melt-quenched amorphous Si0.05Sb0.59Se0.36
functional: ML-r²SCAN+D3
remark: a learned potential made the glass
estimated gap without tail states: 1.12 eV

amorphous Se93Y7 oxide
functional: ML-DFT (r2SCAN)
remark: a learned potential made the glass
estimated gap with tail states: 3.06 eV

melt-quenched amorphous Si0.03As0.28Se0.69
functional: ML-hybrid DFT (HSE06)
remark: a learned potential made the glass
estimated gap without tail states: 2.24 eV

amorphous Ti52Si48 oxynitride with 32% N
functional: ML-hybrid DFT (HSE06)
remark: a learned potential made the glass
estimated gap with tail states: 2.92 eV

amorphous Si10Ga4Te80Se6
functional: ML-hybrid DFT (HSE06)
remark: a learned potential made the glass
estimated gap without tail states: 1.33 eV

melt-quenched amorphous Ge0.16Sb0.15Te0.07S0.62
functional: ML-hybrid DFT (HSE06)
remark: a learned potential made the glass
estimated gap without tail states: 2.50 eV

melt-quenched amorphous CaSiAlOxNy (Ca:Si:Al = 43:42:15, O:N = 69:31)
functional: ML-DFT (r2SCAN)
remark: a learned potential made the glass
estimated gap with tail states: 3.23 eV

melt-quenched amorphous Ga0.06Si0.17Se0.77
functional: ML-hybrid DFT (HSE06)
remark: a learned potential made the glass
estimated gap without tail states: 2.35 eV

melt-quenched amorphous Ta0.79Y0.21O2.29
functional: ML-DFT (r2SCAN)
remark: a learned potential made the glass
estimated gap with tail states: 3.68 eV

melt-quenched amorphous Ga0.3Ge0.25Si0.08Sb0.08S0.29
functional: ML-hybrid DFT (HSE06)
remark: a learned potential made the glass
estimated gap without tail states: 1.86 eV

melt-quenched amorphous Al0.91Ti0.05La0.04O1.525
functional: ML-DFT (r2SCAN)
remark: a learned potential made the glass
estimated gap with tail states: 3.32 eV

amorphous Ge83Al15Y2 oxide
functional: ML-hybrid DFT (HSE06)
remark: a learned potential made the glass
estimated gap with tail states: 4.74 eV

amorphous Si65Al29Y6 oxynitride with 5% N
functional: ML-DFT (r2SCAN)
remark: a learned potential made the glass
estimated gap with tail states: 4.20 eV

melt-quenched amorphous Sb0.22Se0.23S0.55
functional: ML-hybrid DFT (HSE06)
remark: a learned potential made the glass
estimated gap without tail states: 1.90 eV

melt-quenched amorphous SiTiScOxNy (Si:Ti:Sc = 54:39:7, O:N = 78:22)
functional: ML-hybrid DFT (HSE06)
remark: a learned potential made the glass
estimated gap with tail states: 3.23 eV

amorphous As27Sb11Si12Te45Se5
functional: ML-r²SCAN+D3
remark: a learned potential made the glass
estimated gap without tail states: 1.19 eV

melt-quenched amorphous Si0.46La0.3Ta0.24O1.97
functional: ML-DFT (r2SCAN)
remark: a learned potential made the glass
estimated gap with tail states: 4.17 eV

amorphous Si10Ge8Te82
functional: ML-hybrid DFT (HSE06)
remark: a learned potential made the glass
estimated gap without tail states: 1.33 eV

melt-quenched amorphous Si0.77Mg0.2Ta0.03O1.815
functional: ML-hybrid DFT (HSE06)
remark: a learned potential made the glass
estimated gap with tail states: 5.51 eV

amorphous Si78Mg18Ti4 oxide
functional: ML-hybrid DFT (HSE06)
remark: a learned potential made the glass
estimated gap with tail states: 4.71 eV

amorphous Ge25As11S43Te21
functional: ML-hybrid DFT (HSE06)
remark: a learned potential made the glass
estimated gap without tail states: 2.03 eV

melt-quenched amorphous SiYTaOxNy (Si:Y:Ta = 44:36:20, O:N = 92:8)
functional: ML-hybrid DFT (HSE06)
remark: a learned potential made the glass
estimated gap with tail states: 4.62 eV

melt-quenched amorphous Ge0.05As0.16Te0.06Se0.73
functional: ML-r²SCAN+D3
remark: a learned potential made the glass
estimated gap without tail states: 1.54 eV

amorphous Sb49Se51
functional: ML-hybrid DFT (HSE06)
remark: a learned potential made the glass
estimated gap without tail states: 1.60 eV

amorphous Si84Sr12Y4 oxide
functional: ML-hybrid DFT (HSE06)
remark: a learned potential made the glass
estimated gap with tail states: 5.63 eV

melt-quenched amorphous Ta0.53Al0.33La0.14O2.03
functional: ML-DFT (r2SCAN)
remark: a learned potential made the glass
estimated gap with tail states: 3.86 eV

melt-quenched amorphous Si0.35Y0.3Sr0.19Ti0.16O1.66
functional: ML-DFT (r2SCAN)
remark: a learned potential made the glass
estimated gap with tail states: 3.54 eV

melt-quenched amorphous Si0.75Mg0.25O1.75
functional: ML-hybrid DFT (HSE06)
remark: a learned potential made the glass
estimated gap with tail states: 5.60 eV

melt-quenched amorphous TiSiOxNy (Ti:Si = 65:35, O:N = 86:14)
functional: ML-DFT (r2SCAN)
remark: a learned potential made the glass
estimated gap with tail states: 2.26 eV

melt-quenched amorphous Ga0.39Mg0.31Sr0.3O1.195
functional: ML-hybrid DFT (HSE06)
remark: a learned potential made the glass
estimated gap with tail states: 4.32 eV

melt-quenched amorphous Ga0.96Ti0.04O1.52
functional: ML-DFT (r2SCAN)
remark: a learned potential made the glass
estimated gap with tail states: 3.12 eV

melt-quenched amorphous Si0.6P0.13S0.27
functional: ML-r²SCAN+D3
remark: a learned potential made the glass
estimated gap without tail states: 1.71 eV